Estimated by a model fitted to DFT

Formula	Method	Remark	Work of separation [J/m^2]
α-Pt$_{2}$Si (112) on a hexagonal Ru (10$\bar{1}$0) substrate	ML-r²SCAN+rVV10	-	4.73
cubic Y$_{2}$Ti$_{2}$O$_{7}$ (100) on a tetragonal Y$_{2}$Ge$_{2}$O$_{7}$ (001) substrate	ML-r²SCAN+rVV10	-	1.68
tetragonal KrF$_{2}$ (101) on a monoclinic ZrS$_{3}$ (001) substrate	ML-r²SCAN+rVV10	-	0.21
V (110)/V$_{2}$C (111)	ML-r²SCAN+rVV10	this method has passed no lab check, and failed one on pairs that react	4.82
cubic ScS (100) on a rhombohedral LaCuO$_{3}$ (01$\bar{1}$2) substrate	ML-r²SCAN+rVV10	-	5.21
Ru (0001)/B-terminated YB$_{2}$ (0001)	ML-r²SCAN+rVV10	this method has passed no lab check, and failed one on pairs that react	5.95
tetragonal Mn$_{2}$Au (001) on a cubic Na$_{2}$S (111) substrate	ML-r²SCAN+rVV10	this method failed a lab check: work of separation	0.66
monoclinic TiO (20$\bar{1}$) on an orthorhombic Ba$_{2}$PdF$_{6}$ (100) substrate	ML-r²SCAN+rVV10	this method failed a lab check: work of separation	1.55
δ-NbN (100) on a monoclinic Ga$_{4}$GeO$_{8}$ (20$\bar{1}$) substrate	ML-r²SCAN+rVV10	this method failed a lab check: work of separation	1.16
tetragonal FePt (101) on an orthorhombic BaAg$_{2}$ (011) substrate	ML-r²SCAN+rVV10	-	1.9
tetragonal CoGa$_{3}$ (001) on a rock-salt NaI (100) substrate	ML-r²SCAN+rVV10	this method failed a lab check: work of separation	0.59
hexagonal AlB$_{2}$ (0001) on a fcc Co (111) substrate	ML-r²SCAN+rVV10	-	4.38
Fm-3m MgSe(100) on P4/nmm BiOI(001)	ML-r²SCAN+rVV10	-	0.36
tetragonal W$_{2}$B (001) on a rock-salt TmN (100) substrate	ML-r²SCAN+rVV10	this method failed a lab check: work of separation	3.26
fcc Co (111) on a rhombohedral Ti$_{2}$O$_{3}$ (11$\bar{2}$0) substrate	ML-r²SCAN+rVV10	-	2.63
Zr (0001)/Mo$_{2}$C (110)	ML-r²SCAN+rVV10	this method has passed no lab check, and failed one on pairs that react	4.81